Rough figures, taken from calculations and perturbed at random

At the approximate HSE06 level, a defect pair of a N interstitial and a substitutional C dopant in c-silicon shows a binding energy E$_b$ (energy released on pairing) for C$_\text{Si}$[0] + N$_\text{i}$[0] → (C$_\text{Si}$–N$_\text{i}$)[0] of 0.38 eV.
According to approximate HSE06, a defect pair of an Y dopant on a Zr site and a Ga dopant on a Hf site in ordered Hf$_{0.5}$Zr$_{0.5}$O$_2$ [Pc] (an ordered alloy) (remark: the host may rearrange around Ga_Hf–Y_Zr(+2); the host may rearrange around Ga_Hf(+1); the host may rearrange around Y_Zr(+1)) has a binding energy E$_b$ (energy released on pairing) for Ga$_\text{Hf}$[+1] + Y$_\text{Zr}$[+1] → (Ga$_\text{Hf}$–Y$_\text{Zr}$)[+2] of 0.84 eV.
At the approximate HSE06 level, a defect pair of a substitutional P dopant and a substitutional O dopant in cubic diamond (carbon) shows a binding energy E$_b$ (energy released on pairing) for O$_\text{C}$[-1] + P$_\text{C}$[0] → (O$_\text{C}$–P$_\text{C}$)[-1] of 4.98 eV.
According to approximate HSE06, a defect pair of an O interstitial and a substitutional S dopant in germanium-I has a binding energy E$_b$ (energy released on pairing) for S$_\text{Ge}$[+1] + O$_\text{i}$[0] → (S$_\text{Ge}$–O$_\text{i}$)[+1] of 0.42 eV.